# A fitted model's guesses for real and hypothetical materials (not first-principles results)

Calculations on ThTe (110) (Pm-3m) on a MoSe2 (0001) (P63/mmc) substrate with ML-r2SCAN+rVV10 yield an interfacial dipole of -1.8 eV.